According to ML-DFT-r2SCAN, Au7Pd4TaSc2La (P2/m, no. 10) has an elastic constant (C13) of 104 GPa.
According to ML-DFT-r2SCAN, GdMnO2At (P2_1/m, no. 11) has a formation energy with spin-orbit coupling of -2.43 eV/atom.
At the ML-DFT-HSE06 level, CdBe3S4 (R3m) shows a refractive index of 2.24.
At the ML-r2SCAN+U level, Sr2NpO5 (Immm) shows a largest atomic moment of 1.04 μB.
According to ML-DFT-r2SCAN, Pd6ScCa8 (R-3, no. 148) has an interband ε2 (1.5 eV) of 16.2.
At the ML-DFT-r2SCAN level, CuNi2RhAu2 (R3m) shows a wavelength (dip in reflectance) of 483 nm.
According to ML-DFT-r2SCAN, Sn2Sr3O7 (I4/mmm, no. 139) (temperature: 300 K) has a lattice thermal conductivity (c) of 2.17 W/(m K).
At the ML-r2SCAN+rVV10 level, SnCdNaKSe4 (P-42c, no. 112) shows a Young's modulus of 32.6 GPa.